# A fitted model's guesses for known or invented materials (not first-principles results)

We ran ML-r²SCAN on a neutral gallium monovacancy in Hf2Ga3Pt6Pb (No. 166) (Ga-rich) and found that its E_form is 1.74 eV.
We ran ML-r²SCAN on a neutral oxygen monovacancy in Sr2AlO3 (No. 71) (O-rich) and found that its E_form is 6.34 eV.
When a neutral Ac vacancy in Ac3Re4AgN8 (Immm) (Ac-rich) is calculated with ML-r²SCAN, the E_form is 5.05 eV.
We ran ML-r²SCAN on a neutral nitrogen monovacancy in MgThN2 (No. 227) (N-rich) and found that its E_form is 3.52 eV.
When a neutral barium monovacancy in Ba3CaZnO6 (No. 167) (Ba-rich) is calculated with ML-r²SCAN, the E_form is 8.21 eV.
We ran ML-r2SCAN+U on a neutral molybdenum monovacancy in Bi6MoO12 (No. 4) (Mo-rich) and found that its E_form is 11.09 eV.
When a neutral selenium monovacancy in KSr7Bi3Se3 (No. 146) (Se-rich) is calculated with ML-r2SCAN+rVV10, the E_form is 5.06 eV.
When a neutral magnesium monovacancy in chalcopyrite MgGeP2 (Mg-rich) is calculated with ML-r²SCAN, the E_form is 4.19 eV.